Pb2BO3Br (P321, No. 150), selenium atom occupying a bromine lattice site (SeBr), under the most favorable growth conditions for the defect by ML-r2SCAN with HSE06 band edges (remark: further charges may be stable) → formation energy with the Fermi level at midgap 0.39 eV